Estimates from a network trained on simulations for known or invented materials (not first-principles results)

With ML-r2SCAN meta-GGA, we obtain for H18C21N5 [P2] a shear modulus of 5.4 GPa.

Calculations on an As(0001) contact to SnS monolayer with ML-r2SCAN+rVV10 with HSE06 band edges (remark: this method failed a lab check) yield an electron barrier of 1.24 eV.

Calculations on orthorhombic Hf1 Mg2 Se8 Sn2 [P2₁2₁2₁] with ML-HSE06 hybrid DFT yield an electronic permittivity of 7.32.

Calculations on a β-(AlₓGa₁₋ₓ)₂O₃ (x = 0.375)/β-(AlₓGa₁₋ₓ)₂O₃ (x = 0.625) heterostructure on β-Al₀.₅Ga₁.₅O₃(001) with an ML model of a dielectric-dependent hybrid+SOC (remark: this method failed a lab check) yield an electron barrier from the first layer into the second of 0.48 eV.

With ML-r2SCAN meta-GGA, we obtain for the (101̄0) face of trigonal Hf2 N3 Ti1 [P3̄m1] a work function of 3.58 eV.

With ML-HSE06 hybrid DFT, we obtain for rhombohedral Ag3 As12 K1 Mo6 Sn4 [R3m] an estimated band gap of 0.50 eV.

Calculations on HfZr2Au4Bi2Sb2 [I-42m] (at 300 K) with ML-r2SCAN meta-GGA yield an isotopically pure lattice thermal conductivity of 4.2 W/(m K).

Calculations on orthorhombic Au2 Sc1 Y3 [Pmc2₁] with ML-r2SCAN meta-GGA yield a plasma frequency of 1.95 eV.

Calculations on a cobalt dopant on a silicon site in orthorhombic Ca2 O4 Si1 [Pnma] with ML-HSE06 hybrid DFT (remark: further charges may be stable) yield a transition level above valence band (+1/0) of 0.73 eV.

Calculations on tetragonal As1 Hf4 [I4₁/amd] with ML-r2SCAN+rVV10 yield a formation energy of -0.47 eV per atom.

Calculations on amorphous As52Mg48 oxide with an ML model of a learned potential yield a density of 3.51 g/cm³.

With ML-r2SCAN with HSE06 band edges, we obtain for K vacancy in KYP2S6 [P-1] (in the growth that favours it most) (remark: further charges may be stable) a formation energy with Fermi level in mid gap of -0.12 eV.